In place of calculations or measurements, all entries below give a machine-learned model's estimate of what the named method would yield. Some random noise has been added.

Applied to the $\mathrm{Pd_{Si}}$–$\mathrm{Cr_{Si}}$ center in diamond cubic Si, ML-estimated hybrid DFT (HSE06) gives the binding energy (positive if they attract) (between neutral defects) as 0.78 eV.
Evaluating the binding energy (positive if they attract) (between neutral defects) for the Br_Si-In_Si complex in zinc-blende Si0.5Ge0.5 (an ordered alloy) with ML-estimated hybrid DFT (HSE06) gives 1.4 eV.
The ML-estimated hybrid DFT (HSE06) number for the trapping energy (energy released when the neutral cluster binds one more neutral interstitial) of the In2V cluster in diamond-cubic Ge after capturing the Nb_i defect is about 2.33 eV.
Checked the ML-estimated hybrid DFT (HSE06) association energy (neutral defects, isolated defects minus complex) for substitutional Bi complexed with substitutional N in Si and got 1.9 eV.
For the dopant-decorated vacancy TeAl2V in diamond-cubic germanium (remark: all defects neutral), the overall binding energy at the ML-estimated hybrid DFT (HSE06) level of theory is 3.8 eV.
For a complex of a Si vacancy and Sc on the Ge site in zinc-blende Si0.5Ge0.5 (ordered arrangement of the alloy atoms), the binding energy Eb (neutral pair from neutral constituents, isolated defects minus complex) expected from ML-estimated hybrid DFT (HSE06) is about 3.1 eV.
For the total binding energy (fully separated minus clustered, neutral charge states throughout) of a vacancy with two Al and two Mg on neighbouring lattice sites in diamond cubic Si (#227), ML-estimated hybrid DFT (HSE06) yields about 5.5 eV.
